Sc3InSe6 (space group C2/c) by ML-r2SCAN+rVV10 => electron DOS effective mass 1.26 m_e
RbNa3AgBr5 (space group P2/c) by ML-r2SCAN+rVV10 => electron DOS effective mass 0.36 m_e